A fitted model's guesses for real and hypothetical materials (not simulated directly).

As3 Sn3 Y10 (P-62m, No. 189) was studied in ML-r2SCAN, where its interband ε2 (1.5 eV) equals 16.
Within ML-r2SCAN, B1 In1 Ir3 (P2/m, No. 10) is found to have a reflectance (550 nm) of 54 %.